Rough figures, taken from calculations and perturbed at random

Calculations on Ga on Hf's site next to W on Hf's site in HfZrO4 (Pc) (an ordered alloy) with approximate HSE06 (remark: some electrons of Ga_Hf–W_Hf(-7) may be the host's own; Ga_Hf–W_Hf(-7) may not be converged; the host may rearrange around Ga_Hf–W_Hf(-7); some electrons of Ga_Hf(-3) may be the host's own; the host may rearrange around Ga_Hf(-3); some electrons of W_Hf(-4) may be the host's own; a level of Ga_Hf–W_Hf may be missing) yield a pair binding energy (Ga_Hf(-3) + W_Hf(-4) → Ga_Hf–W_Hf(-7)) of -0.7 eV.
Calculations on Ga on As's site next to Se on As's site in zinc-blende GaAs (F-43m) with approximate HSE06 yield a neutral-state association energy of 1.88 eV.
Calculations on Pt on the Ir site paired with a Ir vacancy in Ir (Fm-3m) (fcc) with approximate r2SCAN yield a migration barrier (in all three dimensions) of 2.48 eV.
With approximate HSE06, we obtain for a V_Cu vacancy beside substitutional N on the O sublattice in Cu2O (Pn-3m) a ε(0/-1) above the valence band maximum of 0.42 eV.
With approximate HSE06, we obtain for C(i)^-2 in Y2O3 (Ia-3) (bixbyite) a migration barrier (along [0 1 0]) of 1.97 eV.
With approximate HSE06, we obtain for N substituting for Se paired with a P atom occupying a Se site in bulk 2H-WSe2 (remark: N_Se–P_Se(-2) has its parts in two layers) a binding energy (positive if they attract) (N_Se(-1) + P_Se(-1) → N_Se–P_Se(-2)) of 0.23 eV.
Calculations on In in place of one Si atom beside B replacing a Si atom in silicon with approximate HSE06 yield a ε(-1/-2) referenced to the valence band edge of 0.97 eV.
Calculations on the Y_Hf substitutional defect and C at a site normally held by O side by side in m-HfO2 with approximate HSE06 yield a distance of the -2/-3 level below the conduction band of 1.77 eV.
Calculations on In on Sn's site next to In on Sn's site in rutile SnO2 (P42/mnm) with approximate HSE06 yield a stabilization energy of the pair in In_Sn(0) + In_Sn(0) → In_Sn–In_Sn(0) of 0.36 eV.
With approximate HSE06, we obtain for a vacancy on the Ge site in zinc-blende SiGe (an ordered alloy) (remark: v_Ge(0) can rearrange into a lower defect; v_Ge(-1) can rearrange into a lower defect) a depth of the 0/-1 level below the CBM of 0.59 eV.
Calculations on a V_N vacancy beside Cd replacing a Ga atom in wurtzite GaN with approximate HSE06 yield a binding energy (attraction positive) for Cd_Ga(-1) + v_N(+1) → Cd_Ga–v_N(0) of 2.08 eV.
Calculations on Be on In's site next to P on In's site in zinc-blende InP (F-43m) with approximate HSE06 yield a binding energy (attraction positive) for Be_In(-1) + P_In(0) → Be_In–P_In(-1) of -0.04 eV.
Calculations on a complex of C in place of one S atom and N substituting for S in 2H-WS2 (P63/mmc) with approximate HSE06 (remark: C_S–N_S(-2) has its parts in two layers; C_S–N_S(-3) has its parts in two layers; at or just beyond a band edge in HSE06) yield a depth of the -2/-3 level below the CBM of 0.2 eV.
With approximate HSE06, we obtain for S on O's site next to Sn on Zn's site in wurtzite ZnO an energy released by the reaction S_O(0) + Sn_Zn(+1) + e⁻ → S_O–Sn_Zn(0) of 0.03 eV.
With approximate HSE06, we obtain for a single Hf atom replacing In adjacent to one Mo atom in place of a host In atom in bixbyite In2O3 (Ia-3) a neutral-state association energy of -0.09 eV.
Calculations on a C_Al substitution next to Ca on the Al site in α-Al2O3 with approximate HSE06 yield a transition level above valence band (0/-1) of 5.41 eV.
With approximate HSE06, we obtain for Cl on C's site next to Ga on Si's site in 4H-SiC a -1/-2 ionization level above the VBM of 2.89 eV.
Calculations on the 1NN complex of an empty Mo lattice site with the S monovacancy in 2H-MoS2 (P63/mmc) with approximate HSE06 (remark: v_Mo–v_S(-3) may not be converged) yield a pair binding energy (v_Mo(-2) + v_S(-1) → v_Mo–v_S(-3)) of 1.43 eV.
Calculations on mobile interstitial N with charge -1 in ZnTe (F-43m) (zinc-blende) with approximate r2SCAN (remark: The final single points moved r2SCAN's barrier by +0.13 eV, so it depends on the k-points, or on which electronic state a run finds) yield a migration barrier (in all three dimensions) of 0.91 eV.
With approximate HSE06, we obtain for Ge in place of one C atom paired with Mg in place of one C atom in diamond a binding energy (positive if they attract) (Fermi level at the valence band's top) of 1.76 eV.
Calculations on the C_Si-C_Si complex in β-Si3N4 with approximate HSE06 yield a binding energy (positive if they attract) (C_Si(0) + C_Si(+1) → C_Si–C_Si(+1)) of 1.4 eV.
Calculations on a nearest-neighbor pair of Y on the Zr site and an Al atom occupying a Zr site in monoclinic ZrO2 (P21/c) with approximate HSE06 (remark: the host may rearrange around Al_Zr–Y_Zr(0)) yield a 0/-2 transition level relative to the CBM (downward) of 4.23 eV.
Calculations on the Ge_Ta–V_Ta complex in WC-type TaN with approximate r2SCAN yield a hopping barrier for long-range diffusion (within the (0 0 1) plane) of 2.66 eV.
Calculations on a vacancy on the La site paired with a H atom at an interstitial site in hexagonal La2O3 with approximate HSE06 yield a binding energy of the complex formed via v_La(-3) + H_i(-1) → v_La–H_i(-4) of -0.37 eV.
Calculations on the first-neighbour pair formed by the O vacancy and substitutional Sn on the Si site in alpha-quartz SiO2 (P3221) with approximate HSE06 yield an energy lowering upon pairing, Sn_Si(0) + v_O(0) → Sn_Si–v_O(0) of 2.41 eV.
With approximate HSE06, we obtain for a complex of sulfur in place of one nitrogen atom and a V_Al vacancy in w-AlN (remark: S_N–v_Al can rearrange into a lower defect) a 0/-1 level, VBM-referenced of 1.59 eV.
Calculations on substitutional O on the N sublattice beside a Mg_B substitution in h-BN (P63/mmc) with approximate HSE06 yield a complex binding energy, Mg_B(0) + O_N(+1) → Mg_B–O_N(+1) of 2.15 eV.
With approximate HSE06, we obtain for the first-neighbour pair formed by substitutional Zn on the Ga site and the Sn_Ga substitutional defect in β-Ga2O3 (C2/m) a binding energy for E_F pinned at mid-gap of 0.26 eV.
With approximate r2SCAN, we obtain for the +1 state of Cr on interstitial sites in Ge (Fd-3m) (diamond-cubic, unpaired electrons: 5) a migration energy (in all three dimensions) of 1.03 eV.
Calculations on a complex of the Ga-on-Ti substitution and one Nb atom in place of a host Ti atom at nearest-neighbour separation in rutile TiO2 with approximate HSE06 (remark: sensitive to the host's soft mode) yield an energy released by the reaction Ga_Ti(-1) + Nb_Ti(0) → Ga_Ti–Nb_Ti(-1) of 0.18 eV.
Calculations on Sc on Mg's site next to Ti on Mg's site in B1 MgO with approximate HSE06 yield a pair binding energy at total charge +1 of -0.05 eV.
Calculations on B in interstitial configuration, q = +1 in GeO2 (α-quartz) with approximate HSE06 yield an activation energy for migration (in all three dimensions) of 2.68 eV.